| compound | symmetry | case | method | result |
|---|---|---|---|---|
| MgBiV(PO4)2F2 | P-1 | absolute temperature 300 K | ML-r2SCAN+U | kL (no isotope scattering) 2.91 W/m-K |
| Mn3Al4Zn4As4S7 | Pmmm | absolute temperature 300 K | ML-r2SCAN+rVV10 | kL (no isotope scattering) 9.5 W/m-K |
| LuBiO4 | P2/c | temperature: 300 | ML-r2SCAN | average lattice thermal conductivity κL at 300 K without isotope scattering (Boltzmann transport equation, r2SCAN) 2.66 W/m-K |
| V4ZnCuPbO13 | Pccm | absolute temperature 300 K | ML-r2SCAN | kL (no isotope scattering) 1.57 W/m-K |
| Mg2Ga2S5 | P-3m1 | absolute temperature 300 K | ML-r2SCAN+rVV10 | kL (no isotope scattering) 10.2 W/m-K |
| Ba3GeO4Cl2 | Pnma | absolute temperature 300 K | ML-r2SCAN | kL (no isotope scattering) 0.92 W/m-K |
| TaIrSe4 | Cm | - | ML-r2SCAN+rVV10 | average lattice thermal conductivity κL at 300 K without isotope scattering (Boltzmann transport equation, r2SCAN) 13.1 W/m-K |
| inverse spinel MgIn2O4 | P4122 | absolute temperature 300 K | ML-r2SCAN | kL (no isotope scattering) 15.6 W/m-K |
| CaNiSi2O6 | C2/c | absolute temperature 300 K | ML-r2SCAN+U | kL (no isotope scattering) 8.0 W/m-K |
| Sr2Ca2O3F2 | P-1 | absolute temperature 300 K | ML-r2SCAN | kL (no isotope scattering) 3.9 W/m-K |
| Ag2BaPdO4 | P2/m | at 300 K | ML-r2SCAN+U | kL (no isotope scattering) 5.1 W/m-K |
| Cs4Dy3BiSe2S6 | R-3m | temperature: 300 | ML-r2SCAN+rVV10 | average lattice thermal conductivity κL at 300 K without isotope scattering (Boltzmann transport equation, r2SCAN) 1.84 W/m-K |
| ZnDyYSe4 | I-4 | absolute temperature 300 K | ML-r2SCAN | kL (no isotope scattering) 1.00 W/m-K |
| Cu2Ra7O9 | P-1 | absolute temperature 300 K | ML-r2SCAN | kL (no isotope scattering) 1.59 W/m-K |
| ZnSiAsP | Cc | temperature: 300 | ML-r2SCAN | average lattice thermal conductivity κL at 300 K without isotope scattering (Boltzmann transport equation, r2SCAN) 22.9 W/m-K |
| Ni6MnO8 | Fm-3m | absolute temperature 300 K | ML-r2SCAN | kL (no isotope scattering) 15.7 W/m-K |